formula & symmetry & theory & remark & result \\
\hline
rhombohedral Ca$_{8}$In$_{16}$O$_{31}$Se & R3m, no. 160 & ML-DFT (r2SCAN) & - & hole effective mass m$_{p}$* 11.4 m_e \\
monoclinic Y$_{5}$Ag$_{2}$ intermetallic & C2/c, no. 15 & ML-DFT (r2SCAN) & - & E$_{f}$ -0.16 eV atom⁻¹ \\
Ge$_{0.54}$As$_{0.2}$Al$_{0.14}$S$_{0.12}$ glass & - & ML-r2SCAN+rVV10 & a learned potential made the glass & energy of formation -0.17 eV atom⁻¹ \\
Mg(0001) on Ni2Si(210) (Co2Si structure) & - & ML-r2SCAN+rVV10 & this method failed a lab check & work of separation (WoS) 2.41 J/m^2 \\
orthorhombic Au$_{3}$RuGa$_{2}$ intermetallic & Immm, no. 71 & ML-DFT (r2SCAN) & - & modulus of rigidity (G) 34.6 GPa \\
monolayer Bi2Te3 on HfN(100) & - & ML-r2SCAN+rVV10 & - & work of separation without relaxation 1.39 J/m^2 \\
hexagonal Pm(0001)/CrB-type nickel monoboride (111), lattice match 3 & - & ML-r2SCAN+rVV10 & this method failed a lab check & work of interfacial separation 3.45 J/m^2 \\
Mg$_{0.81}$La$_{0.15}$Si$_{0.04}$O$_{x}$ glass & - & ML-hybrid DFT (HSE06) & a learned potential made the glass & estimated bandgap with tail states 4.61 eV \\